La4SiO8 (No. 62) | ML-r2SCAN (remark: without LO-TO splitting) | highest zone-center phonon: 900 cm-1
ZrLuLiO4 (No. 62) | ML-r2SCAN (remark: without LO-TO splitting) | highest zone-center phonon: 752 cm-1
WHg7Tl16Te16 (No. 58) | ML-r2SCAN (remark: without LO-TO splitting) | highest zone-center phonon: 171 cm-1
GaLiAs2O7 (No. 5) | ML-r2SCAN (remark: without LO-TO splitting) | highest zone-center phonon: 953 cm-1
LaH3Se3O6 (No. 160) | ML-r2SCAN (remark: without LO-TO splitting) | highest zone-center phonon: 3030 cm-1
GaInTi3Zr3N10 (No. 63) | ML-r2SCAN (remark: without LO-TO splitting) | highest zone-center phonon: 751 cm-1
VAuO4 (No. 74) | ML-r2SCAN+rVV10 (remark: without LO-TO splitting) | highest zone-center phonon: 920 cm-1
Nd3Sb5O12 (No. 194) | ML-r2SCAN (remark: without LO-TO splitting) | highest zone-center phonon: 750 cm-1
KH2C10Se8S4 (No. 2) | ML-r2SCAN (remark: without LO-TO splitting) | highest zone-center phonon: 2130 cm-1
BiCa3O6 (No. 14) | ML-PBEsol+U (remark: without LO-TO splitting) | highest zone-center phonon: 602 cm-1
La2Cd2Ba (No. 70) | ML-r2SCAN (remark: without LO-TO splitting) | highest zone-center phonon: 123 cm-1
ordered TiGe0.125Si0.875 (No. 6) | ML-r2SCAN (remark: without LO-TO splitting) | highest zone-center phonon: 458 cm-1
C9H11CuNO3 (No. 2) | ML-r2SCAN+rVV10 (remark: without LO-TO splitting) | highest zone-center phonon: 3355 cm-1
Ag4La4O4Se3S (No. 99) | ML-r2SCAN (remark: without LO-TO splitting) | highest zone-center phonon: 468 cm-1
Zr6Ti2Co3Bi6Sb2Ir5 (No. 12) | ML-r2SCAN (remark: without LO-TO splitting) | highest zone-center phonon: 257 cm-1
spodiosite-type CrCa2O4Cl | ML-r2SCAN+U (remark: without LO-TO splitting) | highest zone-center phonon: 897 cm-1